Estimated by a model fitted to DFT

| compound | theory | W_sep [J/m^2] |
|---|---|---|
| PtTe2(0001)/HfW2(111) interface | surrogate r²SCAN+rVV10 | 2.6 |
| Mo2C(010)/TbHg(110) interface | surrogate r²SCAN+rVV10 | 3.3 |